Estimated by a model fitted to DFT

Task: estimate the surrogate HSE06 hybrid DFT result for the Ca_{Si}-Ga_{Si} complex in β-Si3N4.
Answer: complex binding energy for (Ca_{Si}–Ga_{Si})⁰ formed from Ca_{Si}⁰ + Ga_{Si}⁰ (positive = bound) 0.82 eV

Task: estimate the ML-predicted HSE06 hybrid DFT result for the Lu_{In}-Te_{As} complex in CuAu-type InGaAs2 (ordered alloy).
Answer: complex binding energy for (Lu_{In}–Te_{As})⁺¹ formed from Lu_{In}⁰ + Te_{As}⁺¹ (positive = bound) 0.03 eV

Task: estimate the ML-estimated HSE06 hybrid DFT result for the O_{Si}-Cu_{i} complex in Si (remark: shallow levels aren't counted).
Answer: charge-state transition level (+1/0) referenced to the VBM 0.58 eV

Task: estimate the ML-r2SCAN meta-GGA result for migration of the W_{Ge}–Vac_{Ge} pair in Ge (charge state +1).
Answer: migration barrier 1.48 eV